crystal  symmetry  case  theory  remark  result
triple perovskite LiBa3Os2O9  -  neutral vacancy on the oxygen sublattice, under oxygen-rich conditions  ML-DFT-r2SCAN  -  formation energy 3.19 eV
Hf(HAsO4)Cl2  #3  -  ML-DFT-r2SCAN  -  formation energy -2.03 eV/atom
Y26Fe15Co7Ni18  P-31m  (10-11) surface  ML-DFT-r2SCAN  -  surface energy 1.50 J/m2
Cu2NiMn3O8  #212  -  ML-r2SCAN+U  -  bulk modulus 174 GPa
ordered CdTe0.75Se0.25  #25  selenium-site arsenic  an ML model of the study of a defect (r2SCAN+rVV10, against HSE06's band edges)  further charges may be stable  defect's formation energy in mid-gap, under the growth that favours it 0.52 eV
TaNb2C2  #71  -  ML-DFT-r2SCAN  -  predicted band gap 0.00 eV
indium zinc tungsten oxide glass (In0.62Zn0.22W0.16O1.63)  -  -  ML-r2SCAN+rVV10  a learned potential made the glass  density 6.80 g/cm³
Ge-Se-Te-Ga glass (21 at.% Se, 20 at.% Te and 6 at.% Ga, balance Ge)  -  -  ML-r2SCAN with HSE06's shift  a learned potential made the glass; this method failed a lab check  predicted Tauc gap 0.50 eV